Estimates for ideal, clean interfaces

* Nb$_3$Ge (100) [Pm$\bar{3}$n]/Xe (111) [Fm$\bar{3}$m] junction: ML-predicted r2SCAN+rVV10 (remark: this method failed a lab check: work of separation) separation work 0.2 J/m^2
* TiRe (110) [Pm$\bar{3}$m]/SrRuO$_3$ (100) [Pnma] junction: ML-predicted r2SCAN+rVV10 separation work 3.7 J/m^2
* La$_2$O$_3$ (0001) [P$\bar{3}$m1]/GaF$_3$ (10$\bar{1}$4) [R$\bar{3}$c] junction: ML-predicted r2SCAN+rVV10 separation work 1.9 J/m^2
* LuNiSb (100) [F$\bar{4}$3m]/KMgF$_3$ (100) [Pm$\bar{3}$m] junction: ML-predicted r2SCAN+rVV10 separation work 0.6 J/m^2
* AuZn (100) [Pm$\bar{3}$m]/BaHfN$_2$ (001) [P4/nmm] junction: ML-predicted r2SCAN+rVV10 (remark: this method failed a lab check: work of separation) separation work 1.2 J/m^2
* TaB (111) [Cmcm]/HgIn (10$\bar{1}$4) [R$\bar{3}$m] junction: ML-predicted r2SCAN+rVV10 separation work 2 J/m^2
* Pb (111) bonded to Li$_2$O (110): ML-predicted r2SCAN+rVV10 (remark: this method failed a lab check: a work of adhesion's change between two substrates) ideal work of separation (W$_{sep}$) 0.5 J/m^2
* CsBr (100) [Pm$\bar{3}$m]/NdSe$_2$ (100) [P2$_1$/c] junction: ML-predicted r2SCAN+rVV10 separation work 0.4 J/m^2